Estimated by a model fitted to DFT

rhombohedral LiCoO2(10-14) on a cubic AgCl(100) substrate by ML-r2SCAN+rVV10 => work of separation 0.77 J/m²
cubic MgAg(110) on a hexagonal PrBr3(11-20) substrate by ML-r2SCAN+rVV10 (remark: this method failed a lab check: work of separation) => work of separation 0.36 J/m²
P4/mmm TiAl(101) on R-3m RbHoSe2(10-14) by ML-r2SCAN+rVV10 (remark: this method failed a lab check: work of separation) => work of separation 1.02 J/m²
C2/m Pt3Si(11-1) on R-3c Zr3O(0001) by ML-r2SCAN+rVV10 => work of separation 5.21 J/m²
tetragonal Zr3Si(100) on a tetragonal Ta2Se(001) substrate by ML-r2SCAN+rVV10 => work of separation 1.59 J/m²
CsCl-type NdHg(111) on an orthorhombic RuGa2(001) substrate by ML-r2SCAN+rVV10 (remark: this method failed a lab check: work of separation) => work of separation 2.36 J/m²
cubic NaF(100) on an antifluorite Mg2Si(111) substrate by ML-r2SCAN+rVV10 => work of separation 0.53 J/m²
cubic BaZrO3(110) on a monoclinic Cu2SiS3(010) substrate by ML-r2SCAN+rVV10 => work of separation 1.41 J/m²
cubic InAs(110) on a chalcopyrite AgAlTe2(110) substrate by ML-r2SCAN+rVV10 => work of separation 1.08 J/m²
C49 ZrSi2(001) on an anti-ThCr2Si2-type Gd2BiO2(101) substrate by ML-r2SCAN+rVV10 => work of separation 1.37 J/m²
L12 VIr3(110) on an anti-ThCr2Si2-type La2BiO2(101) substrate by ML-r2SCAN+rVV10 => work of separation 2.31 J/m²
Pt(111) on TaN-terminated Ta2N(11−21) (ε-Fe2N structure) by ML-r2SCAN+rVV10 (remark: this method has passed no lab check, and failed one on pairs that react) => work of separation 5.04 J/m²
TaN(10-10) [P-6m2] on a δ-NbN(100) substrate by ML-r2SCAN+rVV10 => work of separation 2.05 J/m²
hexagonal MoS2(0001) on a rhombohedral KTbS2(0001) substrate by ML-r2SCAN+rVV10 => work of separation 0.25 J/m²
Sr(111) on SiC(10−10) (4H structure) by ML-r2SCAN+rVV10 (remark: this method failed its lab check) => work of separation 2.22 J/m²
Cmc21 MoP2(010) on Pbcn Mo2C(010) by ML-r2SCAN+rVV10 => work of separation 3.21 J/m²
hexagonal MoN(10-10) on a monoclinic Ni3Sn4(001) substrate by ML-r2SCAN+rVV10 => work of separation 2.2 J/m²
tetragonal Hf2Ge(112) on a cubic YZn(100) substrate by ML-r2SCAN+rVV10 => work of separation 2.87 J/m²
antiperovskite Ti3InN(111) on a hexagonal InN(0001)A substrate by ML-r2SCAN+rVV10 (remark: this method failed a lab check: work of separation) => work of separation 3.81 J/m²
orthorhombic PtGe2(110) on a trigonal HfTe2(0001) substrate by ML-r2SCAN+rVV10 => work of separation 0.36 J/m²
trigonal CaZn2P2(0001) on a β-PbF2(111) substrate by ML-r2SCAN+rVV10 => work of separation 0.96 J/m²
Pt3Sn(111) on ZrSi2(001) (C49 structure) by ML-r2SCAN+rVV10 (remark: this method has passed no lab check, and failed one on pairs that react) => work of separation 3.35 J/m²
fcc Pt(110) on a rhombohedral NaHoS2(0001) substrate by ML-r2SCAN+rVV10 (remark: this method failed a lab check: work of separation) => work of separation 1.28 J/m²
tetragonal CrO2(110) on a tetragonal MgSiAs2(101) substrate by ML-r2SCAN+rVV10 (remark: this method failed a lab check: work of separation) => work of separation 1.47 J/m²